Learned estimates of DFT results for possibly hypothetical materials (not calculations):

| Compound | Space group | System | Theory | Remark | Result |
|---|---|---|---|---|---|
| amorphous Si55Al45 oxynitride with 10% N | - | - | ML-r²SCAN with HSE06's shift | a learned potential made the glass; this method failed a lab check | predicted Tauc gap 6.0 eV |
| ScHfZr2 | R-3m | (10-14) slab | an ML model of the study of adsorption in HSE06 (starting from r²SCAN+rVV10's structures) | - | adsorption energy of CO by HSE06 -3.7 eV |
| β-Al0.75Ga1.25O3/β-Al0.75In0.25GaO3 on β-In0.25Ga1.75O3(−201) | - | - | an ML model of a dielectric-dependent hybrid+SOC | this method failed a lab check | electron barrier from the first layer into the second 0.0 eV |
| MgAu(100) on top of Rh2O3(010) | - | - | ML-r²SCAN+rVV10 with HSE06 band edges | this method failed a lab check | electron barrier 1.1 eV |
| CoSi5O11 | P21/c | - | ML-DFT-r2SCAN | - | hole mass 31 m_e |
| Ni2TaPbF11 | C2/c | - | ML-r²SCAN+rVV10 | - | predicted band gap 3.5 eV |
| ordered ZnSe0.25S0.75 | R3m | Cu_i | an ML model of the study of a defect (r²SCAN, against HSE06's band edges) | further charges may be stable | defect's formation energy in mid-gap, under the growth that favours it 1.5 eV |
| Sr4SbAsO | I4mm | Zn_Sb | ML-DFT-HSE06 | further charges may be stable | transition level above valence band (+1/0) 0.6 eV |
| In2C2O7 | C2/m | (010) surface, from the bulk band edges | ML-r²SCAN+U | - | ionization potential 7.3 eV |
| CdSe | P63mc | (11-20) slab | ML-DFT-r2SCAN | - | adsorption energy of F by r2SCAN 1.1 eV |
| AgFeZnSiTe4 | I-4 | Zn_Fe | ML-r²SCAN+rVV10 with HSE06 band edges | further charges may be stable | transition level above valence band (+1/0) 0.4 eV |
| YCrWO6 | P-31c | - | ML-DFT-HSE06 | - | electronic permittivity 4.5 |
| Fr2Rb4W3Se12 | C2/c | Se_W | ML-DFT-HSE06 | further charges may be stable | transition level above valence band (+1/0) 0.4 eV |
| NH4TlBr3 | P1 | - | ML-r²SCAN+rVV10 | - | electron effective mass 0.5 m_e |
| Y2TiS5 | Pbam | at 300 K | ML-DFT-r2SCAN | - | isotopically pure lattice thermal conductivity 2.6 W/(m K) |
| W0.57Cr0.43 metallic glass | - | - | ML-DFT-r2SCAN | a learned potential made the glass; the modulus is about 15% above a fully relaxed glass's | Young's modulus 191 GPa |